Surrogate-model predictions

* P3121 IrGe4(10-10) on P63mc ZnS(10-10): ML-estimated r²SCAN+rVV10 (remark: this method failed a lab check: work of separation) separation work 0.92 J/m²
* ZrTe3(001) [P21/m]/ScAl3(100) [Pm-3m]: ML-estimated r²SCAN+rVV10 separation work 1.1 J/m²